Predictions of a model fitted to DFT for possibly hypothetical materials (not first-principles results).

| Formula | Space group | Case | Theory | Remark | Result |
|---|---|---|---|---|---|
| Ca2AuAl7 | P4mm | - | ML-r²SCAN | - | plasma frequency 4.11 eV |
| β-Al0.75In0.25GaO3/β-Al1.5In0.5O3 heterojunction on a (010) β-Al0.5Ga1.5O3 substrate | - | - | an ML model of a dielectric-dependent hybrid + spin-orbit coupling | this method failed a lab check | electron barrier from the first layer into the second 0.27 eV |
| YIn2Ni3Pd12Au4 | Cmcm | neutral Y-site vacancy (V_Y), yttrium-rich environment | ML-r²SCAN | - | formation energy 4.83 eV |
| wurtzite-stannite Cu2CdSiSe4 | - | F incorporated on the Se sublattice (F_Se) | ML-HSE06 | further charges may be stable | transition level above valence band (+1/0) 1.51 eV |
| CrB on Si(001) | - | - | ML-r2SCAN with HSE06 band edges | this method failed a lab check | electron barrier 0.57 eV |
| P42/mnm TaO2(100) on Fm-3m Na2Se(111) | - | - | ML-r2SCAN+rVV10 with HSE06 band edges | this method failed a lab check | electron barrier 1.38 eV |
| MgCu9In2 | R-3m | - | ML-r²SCAN | - | resistivity at 300 K 9.1 μΩ cm |
| C18H12N2O4 | P3m1 | - | ML-r2SCAN+rVV10 | - | hole mass 5.9 m_e |
| ordered MoTe0.5Se1.5 | P2_1/m | (10-1) surface | ML-r2SCAN+rVV10 | - | ionization potential 5.04 eV |
| In0.1875Al0.8125As0.4375P0.5625/InSb0.8125P0.1875 heterojunction on a (001) GaAs substrate | - | - | ML-HSE06 + spin-orbit coupling | this method failed a lab check | hole barrier from the first layer into the second -1.80 eV |
| Y2C(0001)/In4Sn3O12(001) | - | - | ML-r2SCAN+rVV10 with HSE06 band edges | this method failed a lab check | electron barrier -0.81 eV |
| CuF2 | Pbcn | T = 300 K | ML-r²SCAN | - | isotopically pure lattice thermal conductivity 5.4 W/(m K) |